# Neural-network predictions for real and hypothetical materials (not simulated directly)

amorphous Bi62Lu24Si14 oxide; ML-r2SCAN with HSE06's shift (remark: a learned potential made the glass; this method failed a lab check); estimated Tauc band gap 3.43 eV
CaSnO₃/NaNbO₃ interface grown on AgNbO₃(001); an ML model of a dielectric-dependent hybrid with spin–orbit coupling (remark: this method failed a lab check); Ev(CaSnO₃) - Ev(NaNbO₃) -0.66 eV
bcc Cr(110)/α-B₆O(0001) Schottky contact; ML-r2SCAN+rVV10 with HSE06 band edges (remark: this method failed a lab check); n-type Schottky barrier 0.28 eV
Hg₂ReO₅ in P1̄, (103̄) surface; ML-r2SCAN; E_vac − E_VBM 7.44 eV
Sm2WN4 in Fddd, (111) surface; ML-r2SCAN (remark: 4f levels left out); E_vac − E_VBM 3.19 eV
MgSe₂ in Pa3̄, arsenic atom occupying a selenium lattice site; ML-r2SCAN with HSE06 band edges (remark: further charges may be stable); trap level Et − Ev (0/-) 1.04 eV
WGaS2 in Aea2; ML-r2SCAN, without spin-orbit coupling, over all directions; CBM effective mass 0.55 m_e
NiP₃ deposited on AlSb(110); ML-r2SCAN with HSE06 band edges (remark: this method failed a lab check); n-type Schottky barrier 0.89 eV